Estimates, from a fitted model

- Ba6Ca2Sb4WO21: ML-estimated maximum zone-centre phonon frequency ~ 740 cm^-1

- LaHo3S6: ML-estimated maximum zone-centre phonon frequency ~ 330 cm^-1